Within ML-r2SCAN+rVV10, C12H17Cl2Ti2O3Bi in P1, no. 1 is found to have a hole effective mass of 10.6 m_e.

Within ML-r2SCAN+rVV10, C11H13BrO2Mo in Amm2, no. 38 is found to have a hole effective mass of 10.5 m_e.

CaZr7O15 in P-1, no. 2 was studied in ML-r²SCAN, where its hole effective mass equals 4.7 m_e.

Bi2Pb3Se9S2 in I-42d was studied in ML-r2SCAN+rVV10, where its hole effective mass equals 1.25 m_e.

La2Sm2SiSnTe2Se8 in C2/m, no. 12 was studied in ML-r²SCAN, where its hole effective mass equals 0.90 m_e.

LaSc(AsO4)2 in P-3m1 was studied in ML-r2SCAN+U, where its hole effective mass equals 2.93 m_e.

Within ML-r2SCAN+rVV10, Ba4TiAs4 in P-43n, no. 218 is found to have a hole effective mass of 1.47 m_e.

La4O4TeSe in P-3m1, no. 164 was studied in ML-r²SCAN, where its hole effective mass equals 0.88 m_e.

Within ML-r2SCAN+rVV10, Ag4CdHf2OF12 in P-3 is found to have a hole effective mass of 16.2 m_e.

C25H30Ag2B2F8N10O2 in P1, no. 1 was studied in ML-r2SCAN+rVV10, where its hole effective mass equals 7.5 m_e.

RbEuI3 in Cmcm, no. 63 was studied in ML-r2SCAN+rVV10, where its hole effective mass equals 39 m_e.

Sr3Al2N4 in Pnma, no. 62 was studied in ML-r2SCAN+rVV10, where its hole effective mass equals 2.81 m_e.

Na2Li4Ti9In6O36 in C2/m, no. 12 was studied in ML-r²SCAN, where its hole effective mass equals 5.6 m_e.

C15H9Br3N2Se4Te in P-1, no. 2 was studied in ML-r2SCAN+rVV10, where its hole effective mass equals 3.9 m_e.

UGa2O6 in C2/c, no. 15 was studied in ML-r2SCAN+rVV10, where its hole effective mass equals 4.0 m_e.

Within ML-r²SCAN, BiCrO4F in P21/c, no. 14 is found to have a hole effective mass of 2.10 m_e.

Ca3V5Cd2Cl18F12 in C2, no. 5 was studied in ML-r2SCAN+U+rVV10, where its hole effective mass equals 11.8 m_e.

Within ML-HSE06 with spin-orbit coupling where it matters, averaged at 300 K, over all directions, Ba3SrMg3CdO8 in C2/m, no. 12 (carriers: both) is found to have an average hole effective mass (HSE06) of 2.63 m_e.

Within ML-HSE, MgCdO2 in Pna21, no. 33 is found to have a hole effective mass of 2.59 m_e.

Within ML-r²SCAN, ZnP3 in C2/m, no. 12 is found to have a hole effective mass of 0.44 m_e.

Within ML-r²SCAN, NaBeF3 in C2/c is found to have a hole effective mass of 13.0 m_e.

Within ML-r2SCAN+rVV10, Ba4AgBi2P5 in Pc is found to have a hole effective mass of 0.59 m_e.

Cu4B6MoO14 in Pna21, no. 33 was studied in ML-r²SCAN, where its hole effective mass equals 17.1 m_e.

C4H10PbN6OS2 in P2/c was studied in ML-r2SCAN+rVV10, where its hole effective mass equals 2.43 m_e.